Crystal; Space group; System; Functional; Remark; Result
GaAsS₄; No. 14; -; ML-HSE06; -; estimated band gap 2.8 eV
Cu₂FeWO₆; No. 14; -; ML-r2SCAN+U; -; hole effective mass 9 m_e
Ag₃Cu₃P₂Te₈; No. 1; V_Ag defect; ML-HSE06; further charges may be stable; (0/-1) thermodynamic transition level above the valence band edge 0.0 eV
film of tetragonal Sn(100) on trigonal IrGe₄(101̄1); -; -; ML-r2SCAN+rVV10; this method failed a lab check; work per unit area to separate the interface into two free surfaces 1.4 J m⁻²